Formula & Symmetry & System & Theory & Work function [eV] \\
\hline
orthorhombic ScSiS & #63 & (112)-oriented surface & ML-r2SCAN meta-GGA & 4.10 \\
cubic CoFe2Se4 & #227 & (110)-oriented surface & ML-r2SCAN+rVV10 & 5.44 \\
rhombohedral Y3Mg33Pd2Au & #148 & (3-2-12)-oriented surface & ML-r2SCAN meta-GGA & 3.62 \\
tetragonal U4Al2Sb7C5 & #139 & (001)-oriented surface & ML-r2SCAN meta-GGA & 4.73 \\
orthorhombic ZrAu2AsP & #59 & (001)-oriented surface & ML-r2SCAN meta-GGA & 4.93 \\
orthorhombic Ti2RhNi7 & #65 & (131)-oriented surface & ML-r2SCAN meta-GGA & 4.80 \\
cubic YRhPdIn & #216 & (311)-oriented surface & ML-r2SCAN+rVV10 & 3.63 \\
monoclinic Cu2TlS3 & #9 & (010)-oriented surface & ML-r2SCAN meta-GGA & 5.51 \\
Zr3Al2Zn10RhAu5 & Cmm2 & (010) surface & ML-r2SCAN meta-GGA & 4.45 \\
rhombohedral BaLa2Pt9 & #166 & (0001)-oriented surface & ML-r2SCAN meta-GGA & 2.69 \\
Ta2Pd3Ga & P63/mmc & (0001) surface & ML-r2SCAN meta-GGA & 4.46 \\
tetragonal Hf2CN & #123 & (113)-oriented surface & ML-r2SCAN meta-GGA & 2.84 \\